Approximate values: calculated results with some random noise added.

The entry for a 4H SiC(0001)A/rhombohedral RbSmO2(0001) junction (remark: 4f levels left out) records the approximate r2SCAN+rVV10 with HSE06 band edges conduction band offset of SiC with respect to RbSmO2 as -3.1 eV.
Property: segregation energy from bulk In0.5Ga0.5P; system: Te replacing P at the interface between In0.5Al0.5P and the In0.5Ga0.5P(001) substrate (2D concentration of 1.55×10¹⁴ atoms per cm²); approximate r2SCAN value: about -0.04 eV.
The table lists the approximate HSE06 segregation energy from bulk In0.5Al0.5P for substitutional Sc on the Al, Ga or In site at the In0.5Al0.5P/In0.5Ga0.5P(001) heterointerface (2D concentration of 1.55×10¹⁴ atoms per cm²) as about -0.01 eV.
In this work, the grain boundary segregation energy per defect for the O-decorated Σ7(123) GB in W (interstitial position 1) at the approximate LDA (VASP, on a learned potential's structure) level is about -3.0 eV.
With the approximate r2SCAN+rVV10 with HSE06 band edges functional, the valence band offset of MgI2 with respect to BaGeF6 for a trigonal MgI2(0001)/rhombohedral BaGeF6(11-20) junction works out to about 4.07 eV.
For reference, the approximate r2SCAN ΔG_seg at grain boundaries for H solute in Pd at 550 K is about -0.02 eV.
In the case of Ni3Ir/SiO2 (remark: a learned potential made the glass), the ideal work of separation with unrelaxed surfaces from approximate r2SCAN is 0.6 J/m².
[approximate HSE06] The pairing energy (neutral defects, energy cost of separating the pair) for a S–Ga defect pair (S_{As}–Ga_{As}) in ZB GaAs is about 1.62 eV.
For substitutional C on Ge or Si sites at the Si/Si0.75Ge0.25(001) heterointerface (2D concentration of 1.66×10¹⁴ atoms per cm²) (remark: the alloy is an ordered stand-in), we find the approximate r2SCAN ΔE (replacing Ge in Si0.75Ge0.25 atomic layer 6, with respect to the main interface site) to be 0.1 eV.
Result for hexagonal PdTe(10-10)/tetragonal BaHfN2(001) (remark: this method failed a lab check: a barrier's change between two metals on one substrate), approximate r2SCAN+rVV10 with HSE06 band edges level, Schottky barrier height for electrons: 2.0 eV.
The approximate HSE06 value of the segregation energy from bulk Al0.25Ga0.75As for C replacing As at the interface between Al0.25Ga0.75As and the GaAs(001) substrate (2D concentration of 1.56×10¹⁴ atoms per cm²) is about 0.01 eV.
For the Al0.375Ga0.625As/In0.1875Al0.1875Ga0.625As heterojunction, pseudomorphic on GaAs(001), we find the approximate HSE06+SOC valence band offset of Al0.375Ga0.625As with respect to In0.1875Al0.1875Ga0.625As to be about 0.07 eV.
Based on approximate r2SCAN, the segregation energy from bulk Ge for Pb_Ge or Pb_Si at the Ge/Si0.25Ge0.75(001) heterointerface (2D concentration of 1.59×10¹⁴ atoms per cm²) (remark: the alloy is an ordered stand-in) is estimated at 0.0 eV.
Approximate r2SCAN puts the three-dimensional diffusion barrier (upper limit) for diffusion of the Pt_{Ti}-V_{Ti} complex in hcp Ti at 0.9 eV.
Density functional theory with approximate r2SCAN puts the ideal work of separation with unrelaxed surfaces for crystalline Mo/ZrO2 (remark: a learned potential made the glass) at 2.01 J/m².
In approximate r2SCAN, the valence band offset of GaAs with respect to Ge associated with the interface between the GaAs film and the Ge(001) substrate is about -0.92 eV.
Note on H_{i} diffusion in anatase TiO2 (+1 charge state): energy barrier for migration within the (0 0 1) plane with approximate r2SCAN is 0.98 eV.
Approximate r2SCAN migration energy (Em) for three-dimensional transport for diffusion of the In_{Ir}-V_{Ir} complex in fcc Ir: about 2.91 eV.
